Learned estimates of DFT results for known or invented materials.

At the ML model of a dielectric-dependent hybrid + SOC level, the BaHf0.5Sn0.5O3/PbZr0.5Ti0.5O3 heterojunction, strained to BaHf0.5Sn0.5O3 (001) (remark: this method failed a lab check) shows a hole barrier from the first layer into the second of -1.29 eV.

At the ML-r²SCAN+rVV10 level, the (203) surface of Cs2Cu3Se3 in C2/m shows a work function of 3.64 eV.

According to ML-r²SCAN, a-HfO2 with a crystalline Cr3Ta overlayer (remark: a learned potential made the glass; this method failed a lab check) has an effective work function of 3.89 eV.

At the ML-r²SCAN level, amorphous P57Al43 oxynitride with 30% N (remark: a learned potential made the glass) shows a predicted gap with tail states of 3.71 eV.

At the ML-r²SCAN level, TaNbZn2Cu2Ir3Pd3 in P4/mmm shows a predicted band gap of 0.00 eV.

According to ML-r²SCANh, Nb6ScLaO12 in P-31m has a static dielectric constant of 16.6.

At the ML-HSE06 with spin-orbit coupling where it matters, averaged at 300 K, over all directions level, FrGeCl3 in Pna21 (carriers: holes) shows a mean hole mass in HSE06 of 0.38 mₑ.

According to ML-r²SCAN, Nd2BaO4 in Fd-3m has a static dielectric constant of 15.7.

At the ML-r²SCAN level, Ti2PoO6 in P-1 shows a formation energy of -2.57 eV per atom.

According to ML-r²SCAN, InAl3B4O12 in R32 has a static dielectric constant of 9.5.

According to ML-r²SCAN+rVV10, monolayer GaS on Rh(100) has a unrelaxed work of separation of 1.46 J/m².

At the ML-r²SCAN+rVV10 level, Nb(111) (Im-3m) deposited on Na3Sb(10-11) (P63/mmc) (remark: this method failed a lab check) shows a work of separation of 1.35 J/m².

According to ML-r²SCAN+rVV10, Si20F24N4O6 in P-1 has a mean electron effective mass of 3.0 electron masses.

At the ML-r²SCAN level, amorphous Ge4Si59S37 (remark: a learned potential made the glass) shows a static dielectric constant of 9.1.

At the ML-DD-r²SCANH with spin-orbit coupling level, ZnSrSbF in P4/nmm shows a predicted band gap of 0.70 eV.

At the ML-PBEsol level, the (101) surface of NbAu4Zn in P4/mmm shows a surface energy of 1.42 J/m².

According to ML-r²SCAN+rVV10, the (010) surface of Ca4GePbS6 in Cmcm has an ionization potential of 4.34 eV.

At the ML-r²SCAN level, C18H34Ge4S2 in P-1 shows a predicted band gap of 3.11 eV.

According to ML-r²SCAN, Hf3ZnPd4Y2 in P-4m2 has a bulk modulus of 117 GPa.

At the ML model of a dielectric-dependent hybrid + SOC level, the Na0.5Ag0.5TaO3/Ba0.5Sr0.5Hf0.25Ti0.75O3 heterojunction, strained to LaGaO3 (001) (remark: this method failed a lab check) shows a hole barrier from the first layer into the second of 0.43 eV.

At the ML-r²SCAN level, amorphous W71Ti18Ta11 (remark: a learned potential made the glass) shows a density of 15.77 g/cm³.

According to ML-r²SCAN+U, PbWF6 in R-3 has a predicted band gap of 2.12 eV.

At the ML-r²SCAN level, the Al8Li7CsB32C32 (001) surface in P21/c shows a surface energy of 0.28 J/m².

At the ML-r²SCAN+rVV10 with HSE06 band edges level, Ta(110) on Sn-ended SrSnO3(010) (orthorhombic perovskite structure) shows an electron barrier of 0.15 eV.